monoclinic WB₂O₆ (C2/m) was studied in ML-r²SCAN+rVV10, where its cohesive energy equals 6.64 eV per atom.
Cr37Sb18Te18 (Cmcm) was studied in ML-r2SCAN meta-GGA, where its cohesive energy equals 3.18 eV per atom.
orthorhombic MnCeON (Pmc2₁) was studied in ML-r2SCAN meta-GGA, where its cohesive energy equals 5.60 eV per atom.
tetragonal CaSiP₂ (I4̄2d) was studied in ML-r2SCAN meta-GGA, where its cohesive energy equals 4.14 eV per atom.